Machine-learning estimates, not calculations

Calculations on the Sc vacancy next to W at a site normally held by Sc in bixbyite Sc2O3 with surrogate HSE06 (remark: shallow levels aren't counted) yield a transition level above valence band (-2/-3) of 5.47 eV.

With surrogate HSE06, we obtain for Cu(Si) diffusing via V(Si), q = +1 in silicon a diffusion barrier of 1.13 eV.

With ML-estimated HSE06, we obtain for vacancy-assisted I on N sites (with V_N), q = +3 in BN (hexagonal) a diffusion barrier of 5.41 eV.

Calculations on a complex of an As_N substitution and arsenic replacing a nitrogen atom in wurtzite AlN with surrogate HSE06 yield a neutral-state association energy of 0.03 eV.

Calculations on one Sr atom in place of a host Ga atom next to an extra Ga atom between lattice sites in α-GaN with ML-estimated HSE06 (remark: shallow levels aren't counted) yield a transition level above valence band (+2/0) of 2.92 eV.

Calculations on interstitial N diffusion in ZnO (space group P63mc) (wurtzite, charge -1) with surrogate r2SCAN yield a migration enthalpy of 1.35 eV.

Calculations on the Ti_Zr-W_Zr pair in monoclinic ZrO2 with ML-HSE06 yield a complex binding energy with E_F at mid-gap of 0.25 eV.

Calculations on a single Fe atom replacing Al immediately neighbouring Te occupying one O site in α-Al2O3 (space group R-3c) with ML-HSE06 (remark: shallow levels aren't counted) yield a location of ε(0/-1) above the valence band edge of 4.45 eV.

With estimated HSE06, we obtain for a single Lu atom replacing Hf next to one B atom in place of a host Hf atom in HfO2 (space group Pca21) (remark: shallow levels aren't counted) a transition level above valence band (+1/0) of 0.72 eV.

With ML-estimated HSE06, we obtain for In on Si's site next to Si on N's site in beta-Si3N4 (remark: shallow levels aren't counted) a transition level above valence band (+2/+1) of 1.57 eV.

Calculations on As_int(+1) in quartz-type GeO2 with ML-predicted r2SCAN yield a migration barrier of 0.92 eV.

With ML-HSE06, we obtain for the Li_Ga-C_i pair in β-Ga2O3 a binding energy (positive if they attract) (Li_Ga(-1) + C_i(+2) → Li_Ga–C_i(+1)) of 2.65 eV.

Calculations on F on C's site next to interstitial K in 4H-SiC with surrogate HSE06 yield a binding energy (positive if they attract) (Fermi level at the valence band's top) of -1.08 eV.

Calculations on Mg substituting for Si next to Sr on the Si site in α-quartz SiO2 with ML-estimated HSE06 (remark: shallow levels aren't counted) yield a transition level below conduction band (-1/-2) of 3.95 eV.

With ML-estimated HSE06, we obtain for substitutional Cd on the Ga site as a nearest neighbour of a vacancy left by a missing Ga atom in zinc-blende GaAs a binding energy (Fermi level at the valence band's top) of 0.84 eV.